Compound; Theory; Remark; Density [g/cc]
amorphous Ge24Sb15Te61; ML-r2SCAN+rVV10; a learned potential made the glass; 5.64
ZnO-Ga2O3-WO3-SnO2 glass (molar ratio 61.2:9.3:15.3:14.2); ML-r2SCAN+rVV10; a learned potential made the glass; 6.03
amorphous In64Zn28Co8 oxide; ML-r2SCAN+rVV10; a learned potential made the glass; 6.53
Sb53Se21Te19As7 glass; ML-r2SCAN+rVV10; a learned potential made the glass; 5.76
S59Sb41 glass; ML-r2SCAN+rVV10; a learned potential made the glass; 4.08
amorphous Sn79Ge12Ga9 oxide; ML-r2SCAN+rVV10; a learned potential made the glass; 6.25
S52Sn31Ge17 glass; ML-r2SCAN+rVV10; a learned potential made the glass; 4.16
amorphous Y79Ga21 oxide; ML-r2SCAN+rVV10; a learned potential made the glass; 5.14
Al2O3-SiO2-ZrO2 glass (molar ratio 30.7:45.8:23.5); ML-r2SCAN+rVV10; a learned potential made the glass; 3.25
amorphous Te59Sn29Si12 oxide; ML-r2SCAN+rVV10; a learned potential made the glass; 5.39
amorphous Sb24Ge4S72; ML-r2SCAN+rVV10; a learned potential made the glass; 3.38
Ti0.57Ta0.39B0.04O1.66N0.34 glass; ML-r2SCAN+rVV10; a learned potential made the glass; 5.93
amorphous Ni56B31Zr13; ML-DFT-r2SCAN; a learned potential made the glass; 7.67
amorphous Pt57Al43 oxynitride with 25% N; ML-r2SCAN+rVV10; a learned potential made the glass; 7.19
S83Te17 glass; ML-r2SCAN+rVV10; a learned potential made the glass; 2.83
amorphous Ge39Sb22Se39; ML-r2SCAN+rVV10; a learned potential made the glass; 5.13